A fitted model's guesses for real and hypothetical materials (not simulated directly):

- orthorhombic Y₃Cu₃Sb₄ (C222₁): ML-DFT (r2SCAN) birefringence 0.075
- hexagonal NaSiAs₃H₂O₁₀ (P6̄): ML-DFT (r2SCAN) birefringence 0.070
- Fr2TePdCl8 (P-1): ML-hybrid DFT (HSE06) birefringence 0.245
- hexagonal ScIn₂Ga₃O₉ (P6₃cm): ML-hybrid DFT (HSE06) birefringence 0.015
- monoclinic Tl₅GaF₈ (C2/m): ML-hybrid DFT (HSE06) birefringence 0.070
- monoclinic AlRuO₄ (P2₁/c): ML-hybrid DFT (HSE06) birefringence 0.356
- orthorhombic GeN (Pbca): ML-r²SCANh, of the electrons alone, at long wavelengths birefringence 0.127
- cubic Rb₂KLuF₆ (Fm3̄m): ML-hybrid DFT (HSE06) birefringence 0.000
- Fr3Sr2F7 (I4/mmm): ML-r²SCAN and HSE06 birefringence 0.004
- orthorhombic YWO₃ (Pnma): ML-PBEsol+U birefringence 0.105
- LiBa8Cu3(AsO4)7(SO4) (P1): ML-HSE06, on the structure from r²SCAN+U, of the electrons alone, at long wavelengths birefringence 0.067
- monoclinic Cu(NH₃)₂Br (C2/c): ML-r²SCAN+rVV10 and HSE06 birefringence 0.158
- tetragonal CsLaP₂O₇ (P4/mmm): ML-DFT (r2SCAN) birefringence 0.028
- tetragonal BaLa₂Sc₂O₇ (P4₂/mnm): ML-DFT (r2SCAN) birefringence 0.018
- monoclinic BiMnO(PO₄) (P2₁/c): ML-r²SCAN+U and HSE06 birefringence 0.058
- Ca2La3Nb2O13 (P1): ML-DFT (r2SCAN) birefringence 0.211